Surrogate-model predictions

We ran ML-estimated r²SCAN+rVV10 on the cubic Nb3Sn(110)/tetragonal CuGaS2(110) interface (remark: this method failed a lab check: work of separation) and found that its work of separation is 3.11 J/m².
When the cubic TmIn3(110)/cubic Fe3Al(110) interface is calculated with ML-estimated r²SCAN+rVV10, the work of separation is 2.42 J/m².
We ran ML-estimated r²SCAN+rVV10 on the cubic Au(100)/rhombohedral Bi2GeTe4(0001) interface (remark: this method failed a lab check: work of separation) and found that its work of separation is 0.92 J/m².
When P4/mmm Sr2Nb5O9(001) on Fd-3m Si(100) is calculated with ML-estimated r²SCAN+rVV10 (remark: this method failed a lab check: work of separation), the work of separation is 1.3 J/m².
We ran ML-estimated r²SCAN+rVV10 on the cubic BP(110)/cubic OsSi(100) interface and found that its work of separation is 2.89 J/m².
When the hexagonal LaGa2(0001)/hexagonal CdSe(0001)A interface is calculated with ML-estimated r²SCAN+rVV10 (remark: this method failed a lab check: work of separation), the work of separation is 1.8 J/m².
When the cubic Rh(111)/hexagonal NbB2(11-20) interface is calculated with ML-estimated r²SCAN+rVV10, the work of separation is 4.92 J/m².
When the hexagonal Re(10-11)/rhombohedral Cr2O3(01-12) interface is calculated with ML-estimated r²SCAN+rVV10 (remark: this method failed a lab check: work of separation), the work of separation is 2.68 J/m².